Neural-network predictions for real and hypothetical materials

1. TaFe(MnO4)2 [C2/m]: ML-r²SCAN+U and HSE06 static permittivity 32